Learned estimates of DFT results for possibly hypothetical materials (not calculations).

We ran ML-r2SCAN on the (010) surface of Mg3Cu4Ge4 (Immm) and found that its surface energy is 0.97 J/m2.
When the (11-20) surface of HfH2Se (R3m) is calculated with ML-r2SCAN+rVV10, the ionization energy is 5.12 eV.
We ran ML-r2SCAN on Ba₂Ga₂Sn₃ (C2/m) and found that its plasma frequency is 3.21 eV.
We ran ML-HSE06 on MoTe₁₅O₄₈ (R3̄) and found that its predicted band gap is 2.84 eV.
We ran ML-r2SCAN with HSE06 band edges on a magnesium atom occupying an yttrium lattice site (MgY) in YNbO₄ (yttrium orthoniobate) (I4₁/a) (in the growth that favours it most) (remark: further charges may be stable) and found that its formation energy with Fermi level in mid gap is 0.64 eV.
We ran ML-r2SCAN+rVV10 on amorphous Si₀.₈₅La₀.₁₅O₁.₄N₀.₃₅ (remark: a learned potential made the glass) and found that its Young's modulus is 92 GPa.
When interstitial Fe in SrFe2O4 (P1) is calculated with ML-r2SCAN with HSE06 band edges (remark: further charges may be stable), the transition level above valence band (+1/0) is 3.38 eV.
When Ga₂TaSbO₈ (Imm2) is calculated with ML-r2SCAN+rVV10, the predicted band gap is 2.69 eV.